Output of a DFT surrogate for materials that may not exist (not simulated directly).

Calculations on InTaSe₃ in Pnma with ML-r2SCAN yield a longitudinal sound speed of 2.6 km/s.

With ML-r2SCAN+rVV10, we obtain for C₃H₄F₃NO in P2₁/c a longitudinal sound speed of 3.7 km/s.

Calculations on Hf₅Nb₂FeN₇ in P2₁/m with ML-r2SCAN yield a longitudinal sound speed of 6.3 km/s.

Calculations on C₄H₄O₆Sn in P2₁2₁2₁ with ML-r2SCAN+rVV10 yield a longitudinal sound speed of 4.1 km/s.

Calculations on Ba6PPd8Au in P63/mmc with ML-r2SCAN yield a longitudinal sound speed of 3.3 km/s.

Calculations on MgCrY₂ in I-4m2 with ML-r2SCAN yield a longitudinal sound speed of 4.5 km/s.

Calculations on YScNi₂B₂C₂ in P4mm with ML-r2SCAN yield a longitudinal sound speed of 7.5 km/s.

With ML-r2SCAN, we obtain for Zr₂ZnSb₃ in Fddd a longitudinal sound speed of 4.7 km/s.

Calculations on ZrNi₉MoRh in Fd-3m with ML-r2SCAN yield a longitudinal sound speed of 6.0 km/s.

With ML-r2SCAN, we obtain for Ca4AlAg5 in P4/mmm a longitudinal sound speed of 3.7 km/s.

With ML-r2SCAN, we obtain for Y₆AlAg₂ in P-62m a longitudinal sound speed of 4.0 km/s.

With ML-r2SCAN, we obtain for Nd₂InSi₃ in Amm2 a longitudinal sound speed of 4.7 km/s.